# Properties predicted by machine learning for known or invented materials (not calculations)

When Mo(110) on GaN(11−20) (wurtzite structure) is calculated with ML-r2SCAN+rVV10 (remark: this method failed a lab check), the work of separation is 2.9 J/m².
We ran ML-r²SCAN on the (11-20) surface of Ca3BN3 in P63cm and found that its ionization potential is 2.6 eV.